Estimated by a model fitted to DFT

## R3̄m MgAl₂Se₄ (0001)/R3̄m TlSbTe₂ (0001) junction
surrogate r²SCAN+rVV10 results
work of separation W_sep: 0.18 J/m^2

## Fm3̄m Ag (110)/P4/mmm CoPt (100) junction
surrogate r²SCAN+rVV10 results
work of separation W_sep: 2.63 J/m^2

## R-3m Bi(0001) on I4/mcm AgAuF4(112)
surrogate r²SCAN+rVV10 results
remark: this method failed a lab check: work of separation
work of separation W_sep: 0.66 J/m^2

## I4/mcm TiSb₂ (110)/Fddd Ag₂SeO₄ (111) junction
surrogate r²SCAN+rVV10 results
remark: this method failed a lab check: work of separation
work of separation W_sep: 1.36 J/m^2

## Pbam Pb₃O₄ (110)/P6₃mc BeO (101̄0) junction
surrogate r²SCAN+rVV10 results
work of separation W_sep: 0.46 J/m^2

## Ir(001) on GeO2(100) (rutile structure)
surrogate r²SCAN+rVV10 results
remark: this method failed a lab check: a work of adhesion's change between two substrates
work of separation W_sep: 1.4 J/m^2

## Pm3̄m BaNbO₃ (111)/Pm3̄m Ti₃InN (100) junction
surrogate r²SCAN+rVV10 results
work of separation W_sep: 2.28 J/m^2

## P6₃/mmc Ta₃AlC₂ (0001)/I4/mmm Y₂BiO₂ (001) junction
surrogate r²SCAN+rVV10 results
work of separation W_sep: 2.94 J/m^2